Rough figures, taken from calculations and perturbed at random.

Here the conduction-band edge of In₀.₆₈₇₅Ga₀.₃₁₂₅As above that of GaAs₀.₅₆₂₅Sb₀.₄₃₇₅ for GaAs0.5625Sb0.4375/In0.6875Ga0.3125As on InP(110) is given by approximate HSE06 + SOC as -0.41 eV.
If you need the conduction-band edge of Zn₀.₁₂₅Mg₀.₈₇₅S above that of MgS for MgS/Zn0.125Mg0.875S on GaAs(001), approximate HSE06 + SOC gives about -0.08 eV.
This section concerns the Ba₀.₅Sr₀.₅TiO₃/YGaO₃ interface (substrate: SrTiO₃(001)) (remark: this method failed a lab check: barrier for electrons), whose conduction-band edge of YGaO₃ above that of Ba₀.₅Sr₀.₅TiO₃ in approximate dielectric-dependent hybrid + SOC is about 2.23 eV.
At the approximate HSE06 + SOC level, the conduction-band edge of GaAs₀.₆₈₇₅P₀.₃₁₂₅ above that of AlAs for the AlAs/GaAsP (31.25% P) interface (substrate: AlAs(001)) is about 0.2 eV.
Approximate HSE06 + SOC conduction-band edge of In₀.₂₅Al₀.₇₅P above that of GaP for the GaP/InAlP (25% In) interface (substrate: GaP(001)): -0.13 eV.
[approximate dielectric-dependent hybrid + SOC] The conduction-band edge of β-Al₀.₇₅Ga₁.₂₅O₃ above that of β-Al₀.₅In₀.₅GaO₃ for the β-Al₀.₅In₀.₅GaO₃/β-(Al₀.₃₇₅Ga₀.₆₂₅)₂O₃ interface (substrate: β-Ga₂O₃(001)) is 0.50 eV.
Approximate dielectric-dependent hybrid + SOC | the Sr₀.₅Pb₀.₅HfO₃/BaTiO₃ interface (substrate: Sr₀.₅Pb₀.₅HfO₃(001)) (remark: this method failed a lab check: barrier for electrons) | conduction-band edge of BaTiO₃ above that of Sr₀.₅Pb₀.₅HfO₃ | -1.7 eV
The conduction-band edge of La₀.₅Bi₀.₅YO₃ above that of BaHf₀.₂₅Sn₀.₇₅O₃ for the BaHf₀.₂₅Sn₀.₇₅O₃/La₀.₅Bi₀.₅YO₃ interface (substrate: BaHf₀.₂₅Sn₀.₇₅O₃(001)) (remark: this method failed a lab check: barrier for electrons), according to approximate dielectric-dependent hybrid + SOC, is 1.2 eV.
The approximate dielectric-dependent hybrid + SOC conduction-band edge of β-Al₀.₇₅Ga₁.₂₅O₃ above that of β-Al₁.₅In₀.₂₅Ga₀.₂₅O₃ for the β-Al₁.₅In₀.₂₅Ga₀.₂₅O₃/β-(Al₀.₃₇₅Ga₀.₆₂₅)₂O₃ interface (substrate: β-Ga₂O₃(010)) is 0.0 eV.
For the La₀.₅Y₀.₅ScO₃/SrGeO₃ interface (substrate: SrTiO₃(001)) (remark: this method failed a lab check: barrier for electrons), approximate dielectric-dependent hybrid + SOC gives the conduction-band edge of SrGeO₃ above that of La₀.₅Y₀.₅ScO₃ as about -4.34 eV.
In approximate HSE06 + SOC, the conduction-band edge of InSb above that of In₀.₇₅Al₀.₂₅As₀.₁₂₅Sb₀.₈₇₅ associated with In0.75Al0.25As0.125Sb0.875/InSb on InSb(001) is 0.0 eV.
For the Ge/In₀.₂₅Al₀.₇₅As₀.₃₇₅P₀.₆₂₅ interface (substrate: Ge(110)) (remark: this method failed a lab check: barrier for electrons), the conduction-band edge of In₀.₂₅Al₀.₇₅As₀.₃₇₅P₀.₆₂₅ above that of Ge at the approximate HSE06 + SOC level of theory is about 0.23 eV.
Modelling the ZnCdS (31.25% Zn)/MgS interface (substrate: GaAs(001)) with approximate HSE06 + SOC, one finds that the conduction-band edge of MgS above that of Zn₀.₃₁₂₅Cd₀.₆₈₇₅S is 1.16 eV.
Here the conduction-band edge of In₀.₈₇₅Al₀.₁₂₅As above that of GaSb for GaSb/In0.875Al0.125As on InAs(001) is given by approximate HSE06 + SOC as -0.9 eV.
Q: What is the approximate HSE06 + SOC conduction-band edge of In₀.₄₃₇₅Ga₀.₅₆₂₅As₀.₇₅Sb₀.₂₅ above that of In₀.₆₈₇₅Al₀.₃₁₂₅As for the InAlAs (68.75% In)/In₀.₄₃₇₅Ga₀.₅₆₂₅As₀.₇₅Sb₀.₂₅ interface (substrate: InP(110))? A: -0.22 eV.
Approximate HSE06 + SOC | the ZnSe/Zn₀.₄₃₇₅Mg₀.₅₆₂₅S₀.₅₆₂₅Te₀.₄₃₇₅ interface (substrate: ZnSe(001)) | conduction-band edge of Zn₀.₄₃₇₅Mg₀.₅₆₂₅S₀.₅₆₂₅Te₀.₄₃₇₅ above that of ZnSe | 0.27 eV
In this work, the conduction-band edge of CdS₀.₄₃₇₅Te₀.₅₆₂₅ above that of Hg₀.₂₅Mg₀.₇₅Se for the HgMgSe (25% Hg)/CdSTe (56.25% Te) interface (substrate: ZnTe(001)) at the approximate HSE06 + SOC level is 0.08 eV.
